Crystal  Space group  Theory  Remark  R2SCAN gap with the coupling [eV]
CdSHCl  C2/m, #12  ML-r2SCAN + SOC  -  2.96
SrH<sub>4</sub>SeO<sub>6</sub>  Pna2<sub>1</sub>, #33  ML-r2SCAN + SOC  -  5.10
ZrSrKF<sub>7</sub>  Pnma, #62  ML-r2SCAN + SOC  -  7.08
Be2H2Se  I-42d  ML-r2SCAN + SOC  -  3.87
Na2ZnSe2  Ibam  ML-r2SCAN + SOC  -  2.43
C<sub>6</sub>H<sub>9</sub>BrN<sub>2</sub>O<sub>6</sub>P<sub>2</sub>  P-1, #2  ML-r2SCAN + SOC  -  3.31
Be<sub>2</sub>Cs<sub>8</sub>GeP<sub>2</sub>Br<sub>11</sub>  C2/c, #15  ML-r2SCAN + SOC  -  1.08
ordered Mg<sub>0.5</sub>Zn<sub>0.5</sub>HfN<sub>2</sub>  Cmcm, #63  ML-r2SCAN + SOC  -  1.15
Ra<sub>4</sub>As<sub>2</sub>Se  Fd-3m, #227  ML-r2SCAN + SOC  -  0.82
Ti<sub>4</sub>La<sub>4</sub>SrO<sub>15</sub>  P3c1, #158  ML-r2SCAN + SOC  -  3.28
PbVCO<sub>4</sub>F  Pc, #7  ML-r2SCAN + SOC  -  1.47
RbGaH<sub>2</sub>P<sub>2</sub>S<sub>8</sub>  P2<sub>1</sub>/c, #14  ML-r2SCAN + SOC  -  2.94
PrScRb<sub>2</sub>S<sub>4</sub>  P2/m, #10  ML-r2SCAN + SOC  4f levels left out  2.24
Ge<sub>16</sub>H<sub>17</sub>PO<sub>2</sub>  P-1, #2  ML-r2SCAN + SOC  -  1.81
Mg<sub>7</sub>Ge<sub>8</sub>O<sub>22</sub>F<sub>2</sub>  Pnnm, #58  ML-r2SCAN + SOC  -  3.80
GaLiCl<sub>4</sub>  P2<sub>1</sub>/c, #14  ML-r2SCAN + SOC  -  5.17
SrAs  C2/m  ML-r2SCAN + SOC  -  0.20
Lu<sub>2</sub>Te<sub>3</sub>O<sub>12</sub>  P-42<sub>1</sub>m, #113  ML-r2SCAN + SOC  -  2.61
HfZnCaO<sub>4</sub>  Imma, #74  ML-r2SCAN + SOC  -  3.45
AuPt<sub>3</sub>Rb<sub>9</sub>Br<sub>9</sub>Cl<sub>15</sub>  Aea2, #41  ML-r2SCAN + SOC  -  0.99
C9H16BNS  Cc  ML-r2SCAN + SOC  -  3.52
Zn2TiO(SeO3)2ClF  P21  ML-r2SCAN + SOC  -  3.31
BiLaS<sub>3</sub>  P2<sub>1</sub>/m, #11  ML-r2SCAN + SOC  -  1.06
Hg<sub>2</sub>MgSe<sub>3</sub>  Cmc2<sub>1</sub>, #36  ML-r2SCAN + SOC  -  0.56